Task: estimate the ML-DFT (r2SCAN) result for Ba$_{8}$Sc$_{8}$O$_{19}$ (Cm).
Answer: hole mass 2.57 m_e